# Predictions of a model fitted to DFT for materials that may not exist

At the ML-r2SCAN meta-GGA level, Ba2SiO4 (P21/c) shows a mean electron mass of 0.68 electron masses.
At the ML-r2SCAN meta-GGA level, the GaMgGeN3 (11-20) surface (P3m1) shows a surface energy of 1.83 J/m².